## PtZn5 intermetallic (space group P6/mmm, hexagonal)
ML-DFT (r2SCAN) results
remark: without LO-TO splitting
highest phonon wavenumber at q = 0 (without LO–TO splitting): 238 cm-1